crystal; space group; theory; result
Sc2TiPtGa4; Amm2; ML-DFT (r2SCAN); plasma frequency 2.99 eV
La6CoRuSn2; I4/mmm; ML-DFT (r2SCAN); plasma frequency 3.05 eV
LaY9Zn9Pd5Rh; Pnma; ML-DFT (r2SCAN); plasma frequency 2.51 eV
HfNb2S; Immm; ML-DFT (r2SCAN); plasma frequency 4.10 eV
NbCr6Mo2; C2/m; ML-DFT (r2SCAN); plasma frequency 3.44 eV
La3Mg6Mn2Al10Rh6; Cmcm; ML-DFT (r2SCAN); plasma frequency 2.14 eV
ScIrC; P-6m2; ML-DFT (r2SCAN); plasma frequency 6.04 eV
CaSc2B4Ru6C2; P-3m1; ML-DFT (r2SCAN); plasma energy ħω_p (r2SCAN) 3.25 eV
Fe10BeZn; P4/mmm; ML-DFT (r2SCAN); plasma frequency 5.01 eV
Hf5FeRu4; P4/mmm; ML-DFT (r2SCAN); plasma frequency 3.55 eV
Ca10Sc8GaPd; Amm2; ML-DFT (r2SCAN); plasma frequency 1.42 eV
Mg8Bi2Sb; C2/m; ML-DFT (r2SCAN); plasma frequency 4.23 eV
Zn6MgLi2; C2/m; ML-DFT (r2SCAN); plasma frequency 7.39 eV
Si10Mo24IrPt12; P-6m2; ML-DFT (r2SCAN); plasma frequency 2.55 eV
Ag4Ge3Mo9Pd16; Imm2; ML-DFT (r2SCAN); plasma frequency 2.99 eV
IrIn; P6_3/mmc; ML-r2SCAN+rVV10, from the Fermi surface; ⟨ħω_p⟩ 6.15 eV
SrAl4Ge6Ir; Immm; ML-DFT (r2SCAN); plasma frequency 3.29 eV
Zr5Ta11VRu; C2/m; ML-DFT (r2SCAN); plasma frequency 3.05 eV
MgCuGe2As4; I-4; ML-DFT (r2SCAN); plasma frequency 3.01 eV
CoNb2Zr3N6; C2/m; ML-DFT (r2SCAN); plasma frequency 3.07 eV
Ba4LaCoP3Pb; I4mm; ML-DFT (r2SCAN); plasma frequency 1.54 eV
Y6Ag2Se; P21/c; ML-DFT (r2SCAN); plasma frequency 1.41 eV
Ti2FeNiRh2Al2; P-4m2; ML-DFT (r2SCAN); plasma frequency 3.56 eV
Ni6Zn5Si; P2/m; ML-DFT (r2SCAN); plasma frequency 5.56 eV
Hf4Zr28CuNi7Ag8; C2/c; ML-DFT (r2SCAN); plasma frequency 1.73 eV
LaSc3GeAs; P1; ML-DFT (r2SCAN); plasma frequency 1.48 eV
Y2Sc8SeS6; P213; ML-r2SCAN+rVV10; plasma frequency 1.78 eV
AgPtAuLi; F-43m; ML-DFT (r2SCAN); plasma frequency 6.63 eV
YZn5; Cmmm; ML-DFT (r2SCAN); plasma frequency 5.71 eV
CuSc2Se4; Fd-3m; ML-DFT (r2SCAN); plasma frequency 2.35 eV
ScZrPd2; Cmcm; ML-DFT (r2SCAN); plasma frequency 3.74 eV
MgScMn3Al3Ga2; P-3m1; ML-DFT (r2SCAN); plasma frequency 3.24 eV